Machine-learning estimates, not calculations

[ML-predicted r²SCAN+rVV10] cubic Ca (110) on cubic LaPd3 (100): work of separation (WoS) = 3.04 J/m2
[ML-predicted r²SCAN+rVV10] Pnma PdGe(111) on Fm-3m HfC(100): work of separation (WoS) = 1.9 J/m2